Estimated by a model fitted to DFT

Ti(0001)/HfB12(100) by ML-r2SCAN+rVV10 → W_sep 6 J/m^2
Ru(0001)/MgB2(10-10) by ML-r2SCAN+rVV10 → W_sep 4.9 J/m^2
InSb(111)A/Li3Sb(111) by ML-r2SCAN+rVV10 → W_sep 1.1 J/m^2
SrNbO3(010)/Ir3Si(001) by ML-r2SCAN+rVV10 → W_sep 2.9 J/m^2
P63/mmc Hf2S(0001) on P6/mmm AlB2(0001) by ML-r2SCAN+rVV10 → W_sep 5.4 J/m^2
Pnma ZrPtGe(001) on Pnnm RuSb2(101) by ML-r2SCAN+rVV10 (remark: this method failed a lab check: work of separation) → W_sep 2.2 J/m^2
body-centered cubic W(110)/SrSn(111) by ML-r2SCAN+rVV10 → W_sep 2.4 J/m^2
ferroelectric orthorhombic HfO2(210)/Ga4GeO8(001) by ML-r2SCAN+rVV10 → W_sep 1.5 J/m^2
Fd-3m PrPt2(100) on I41/a BaWO4(001) by ML-r2SCAN+rVV10 (remark: this method failed a lab check: work of separation) → W_sep 1.3 J/m^2
RuAl(110)/MoO3(100) by ML-r2SCAN+rVV10 (remark: this method failed a lab check: work of separation) → W_sep 1.5 J/m^2
P4/mmm NbRu(110) on I4/mcm CsN3(101) by ML-r2SCAN+rVV10 (remark: this method failed a lab check: work of separation) → W_sep 1.2 J/m^2
CoPt(101)/RuTe2(111) by ML-r2SCAN+rVV10 (remark: this method failed a lab check: work of separation) → W_sep 2 J/m^2
Ti5Te4(110)/MoO3(100) by ML-r2SCAN+rVV10 (remark: this method failed a lab check: work of separation) → W_sep 1 J/m^2
Ba(110) bonded to TiO2-terminated SrTiO3(001) by ML-r2SCAN+rVV10 (remark: this method failed a lab check: a work of adhesion's change between two substrates) → W_sep 2 J/m^2
DyNiSb(110)/cubic C(110) by ML-r2SCAN+rVV10 → W_sep 3.1 J/m^2
HoHg(110)/ScPdSb(110) by ML-r2SCAN+rVV10 (remark: this method failed a lab check: work of separation) → W_sep 2.1 J/m^2
P4/mmm TiAl(110) on P63/mmc MnSb(10-10) by ML-r2SCAN+rVV10 → W_sep 2.2 J/m^2
Rh(111)/K2MgH4(001) by ML-r2SCAN+rVV10 (remark: this method failed a lab check: work of separation) → W_sep 1.2 J/m^2
Ba(110) on ZrO2(111) (baddeleyite structure) by ML-r2SCAN+rVV10 (remark: this method failed a lab check: a work of adhesion's change between two substrates) → W_sep 1 J/m^2
MnSb(10-10)/LaOF(100) by ML-r2SCAN+rVV10 (remark: this method failed a lab check: work of separation) → W_sep 1 J/m^2
GaAs(110)/BiPO4(10-10) by ML-r2SCAN+rVV10 → W_sep 0.3 J/m^2
Nb4AlC3(0001)/Mo(110) by ML-r2SCAN+rVV10 → W_sep 5 J/m^2
SiC(111)B [F-43m]/cubic ZrO2(111) by ML-r2SCAN+rVV10 → W_sep 2.4 J/m^2
Ca2PI(10-14)/Zn2SnO4(001) [spinel (100)] by ML-r2SCAN+rVV10 → W_sep 1.5 J/m^2
Ta2N(0001)/GeF2(101) by ML-r2SCAN+rVV10 (remark: this method failed a lab check: work of separation) → W_sep 2.5 J/m^2
P212121 BaSiO3(001) on I4/mmm Ca4As2O(001) by ML-r2SCAN+rVV10 → W_sep 1.1 J/m^2
Ti2InN(0001)/TaNi3(010) by ML-r2SCAN+rVV10 → W_sep 5.3 J/m^2
Pt(100)/AgGaSe2(110) by ML-r2SCAN+rVV10 (remark: this method failed a lab check: work of separation) → W_sep 2.4 J/m^2
I4/mcm Pt3Ge(101) on I4/mcm CuAl2(211) by ML-r2SCAN+rVV10 → W_sep 3.6 J/m^2
Fm-3m SrCl2(110) on Fm-3m SrO(100) by ML-r2SCAN+rVV10 → W_sep 0.6 J/m^2
Pm-3m Ti3AlN(100) on P4/nmm LaCuOS(001) by ML-r2SCAN+rVV10 (remark: this method failed a lab check: work of separation) → W_sep 2.9 J/m^2
ZrH2(101)/SrMoO4(001) by ML-r2SCAN+rVV10 (remark: this method failed a lab check: work of separation) → W_sep 0.9 J/m^2